Output of a DFT surrogate for known or invented materials (not calculations).

Calculations on W (110) on Na2O (110) (antifluorite type) with ML-r²SCAN+rVV10 (remark: this method failed a lab check) yield a W_sep of 1.71 J m-2.
With ML-hybrid DFT (HSE06), we obtain for Li in an interstitial position (Li_i) in cubic double perovskite Ba2ZnWO6 (remark: further charges may be stable) a (+1/0) defect level above the top of the valence band of 3.89 eV.